# Surrogate-model predictions for possibly hypothetical materials (not calculations)

[ML-r2SCAN+rVV10 with HSE06 band edges] Ti₃C₂Cl₂–ML BiOBr interface (remark: this method failed a lab check): electron barrier = -0.15 eV
[ML-r2SCAN+rVV10] Sb3AsO6 (space group R-3m), neutral Sb vacancy, Sb-rich: formation energy = 4.49 eV